Properties predicted by machine learning for possibly hypothetical materials (not first-principles results):

According to ML-r²SCAN, a neutral barium vacancy ($\mathrm{V_{Ba}}$) in Ba$_{3}$O$_{9}$Ru$_{2}$Ta (P6$_{3}$/mmc, no. 194) (μ_Ba at the Ba-rich limit) has an E$_{form}$ of 6.07 eV. According to ML-r²SCAN, a neutral rhodium vacancy ($\mathrm{V_{Rh}}$) in BiRh$_{2}$Y$_{2}$ (P4/mbm, no. 127) (μ_Rh at the Rh-rich limit) has an E$_{form}$ of 0.63 eV. At the ML-r²SCAN level, a neutral zinc vacancy ($\mathrm{V_{Zn}}$) in Mg$_{3}$NbZn (C2/m, no. 12) (μ_Zn at the Zn-rich limit) shows an E$_{form}$ of 1.22 eV. According to ML-r²SCAN, a neutral lanthanum vacancy ($\mathrm{V_{La}}$) in BaLaO$_{6}$RhTi (P2$_{1}$/m, no. 11) (μ_La at the La-rich limit) has an E$_{form}$ of 9.50 eV. According to ML-r²SCAN, a neutral Ge vacancy in SrCaCuGe3 (Fmmm) (Ge-rich) has an E$_{form}$ of 1.97 eV. According to ML-r²SCAN, a neutral oxygen vacancy ($\mathrm{V_{O}}$) in Cu$_{3}$O$_{8}$Pb$_{3}$ (P4$_{3}$32, no. 212) (μ_O at the O-rich limit) has an E$_{form}$ of 1.16 eV. At the ML-r²SCAN level, a neutral copper vacancy ($\mathrm{V_{Cu}}$) in AlCu (P4/mmm, no. 123) (μ_Cu at the Cu-rich limit) shows an E$_{form}$ of 0.22 eV. At the ML-r²SCAN level, a neutral selenium vacancy ($\mathrm{Vac_{Se}}$) in Nb$_{3}$Se$_{3}$V (P6$_{3}$/m, no. 176) (μ_Se at the Se-rich limit) shows an E$_{form}$ of 3.83 eV. At the ML-r²SCAN level, a neutral aluminum vacancy ($\mathrm{Vac_{Al}}$) in AlO$_{4}$V (I4$_{1}$/a, no. 88) (μ_Al at the Al-rich limit) shows an E$_{form}$ of 11.92 eV. At the ML-r2SCAN+rVV10 level, a neutral aluminum vacancy ($\mathrm{V_{Al}}$) in AlCdNaS$_{4}$Zn (I-4, no. 82) (μ_Al at the Al-rich limit) shows an E$_{form}$ of 6.49 eV. At the ML-r2SCAN+rVV10 level, a neutral S vacancy in HgPt2S3 (R-3m) (S-rich) shows an E$_{form}$ of 2.48 eV. According to ML-r²SCAN, a neutral oxygen vacancy ($\mathrm{V_{O}}$) in CsIr$_{3}$O$_{6}$ (Cmcm, no. 63) (μ_O at the O-rich limit) has an E$_{form}$ of 2.89 eV. According to ML-r²SCAN, a neutral S vacancy in Cu16SnSi7Se16S8 (Pm) (S-rich) has an E$_{form}$ of 2.05 eV. At the ML-r²SCAN level, a neutral carbon vacancy ($\mathrm{V_{C}}$) in CIn$_{2}$Te (I-42d, no. 122) (μ_C at the C-rich limit) shows an E$_{form}$ of 1.19 eV. According to ML-r2SCAN+rVV10, a neutral cadmium vacancy ($\mathrm{V_{Cd}}$) in Cd$_{5}$O$_{2}$S$_{2}$Se (P312, no. 149) (μ_Cd at the Cd-rich limit) has an E$_{form}$ of 3.06 eV. According to ML-r²SCAN, a neutral oxygen vacancy ($\mathrm{V_{O}}$) in O$_{8}$Ti$_{3}$Zr (I-42m, no. 121) (μ_O at the O-rich limit) has an E$_{form}$ of 5.18 eV. At the ML-r²SCAN level, a neutral oxygen vacancy ($\mathrm{V_{O}}$) in Ni$_{2}$O$_{4}$Sn (P4$_{2}$/mbc, no. 135) (μ_O at the O-rich limit) shows an E$_{form}$ of 4.03 eV. According to ML-r²SCAN, a neutral Sb vacancy in Ag2HgSb2Te5S4 (P21/c) (Sb-rich) has an E$_{form}$ of 1.55 eV. According to ML-HSE06+D3, a neutral selenium vacancy ($\mathrm{V_{Se}}$) in BiLuSe$_{3}$ (R3m, no. 160) (μ_Se at the Se-rich limit) has an E$_{form}$ of 2.36 eV. At the ML-r2SCAN+rVV10 level, a neutral bromine vacancy ($\mathrm{V_{Br}}$) in Br$_{5}$CY$_{3}$ (P-1, no. 2) (μ_Br at the Br-rich limit) shows an E$_{form}$ of 3.90 eV. According to ML-r²SCAN, a neutral nitrogen vacancy ($\mathrm{V_{N}}$) in Gd$_{3}$GeN$_{4}$ (Pm-3m, no. 221) (μ_N at the N-rich limit) has an E$_{form}$ of 1.10 eV. At the ML-r²SCAN level, a neutral K vacancy in KLiS (P4/nmm) (K-rich) shows an E$_{form}$ of 3.30 eV. According to ML-r²SCAN, a neutral oxygen vacancy ($\mathrm{V_{O}}$) in Cs$_{2}$O$_{3}$Zr (Pnma, no. 62) (μ_O at the O-rich limit) has an E$_{form}$ of 6.05 eV. According to ML-r2SCAN+rVV10, a neutral cesium vacancy ($\mathrm{V_{Cs}}$) in Cl$_{5}$CsSn$_{2}$ (I4/mcm, no. 140) (μ_Cs at the Cs-rich limit) has an E$_{form}$ of 5.45 eV.